- In0.18As0.3S0.52 glass: ML-r2SCAN+rVV10 (remark: a learned potential made the glass) ΔEf -0.3 eV/atom
- Si0.19Se0.31S0.5 glass: ML-r2SCAN+rVV10 (remark: a learned potential made the glass) ΔEf -0.3 eV/atom
- In0.07Ge0.46Se0.47 glass: ML-r2SCAN+rVV10 (remark: a learned potential made the glass) ΔEf -0.1 eV/atom
- As0.15Sb0.46Se0.34S0.05 glass: ML-r2SCAN+rVV10 (remark: a learned potential made the glass) ΔEf -0.1 eV/atom
- Si0.29Sb0.23Te0.12Se0.36 glass: ML-r2SCAN+rVV10 (remark: a learned potential made the glass) ΔEf -0.1 eV/atom
- Ta0.68Si0.16Sr0.16O2.18 glass: ML-r2SCAN+rVV10 (remark: a learned potential made the glass) ΔEf -3.1 eV/atom
- Ti0.5Si0.33Ba0.17O1.83 glass: ML-r2SCAN+rVV10 (remark: a learned potential made the glass) ΔEf -3.2 eV/atom
- aluminum silicon boron oxynitride glass (Si/(Al+Si+B) = 0.34, B/(Al+Si+B) = 0.26, N/(N+O) = 0.12): ML-r2SCAN+rVV10 (remark: a learned potential made the glass) ΔEf -2.7 eV/atom